Machine-learning estimates for real and hypothetical materials (not first-principles results):

At the ML-HSE06 with spin–orbit coupling level, the Si$_{1-x}$Ge$_x$ (x = 0.5)–Si$_{1-x}$Sn$_x$ (x = 0.03125) heterointerface on Si(001) (remark: this method failed a lab check) shows a valence-band offset (first layer minus the second layer) of 0.39 eV.
According to ML-r2SCAN meta-GGA, a dilute Cu impurity in Zr (zirconium) in Im-3m has a dissolution energy from the elemental solute of 0.41 eV.
At the ML-r2SCAN meta-GGA level, ZnGaInTe$_4$ in I-4 shows a hole effective mass of 0.49 m_e.
At the ML-r2SCAN meta-GGA level, a dilute Ru impurity in fcc palladium shows a dissolution energy from the elemental solute of 0.49 eV.